Neural-network predictions for possibly hypothetical materials (not calculations).

triclinic TaNb₇Mo₂Se₄S₁₄ (P1); ML-HSE; predicted energy gap 0.44 eV
triclinic PaTcTe₆SeO₁₆(SeO₄)₃ (P1); ML-HSE; predicted energy gap 2.66 eV
Pb3SeO2 (C2/c); ML-HSE; predicted energy gap 1.48 eV
orthorhombic RaSi₂O₂N₂ (Cmc2₁); ML-HSE; predicted energy gap 4.59 eV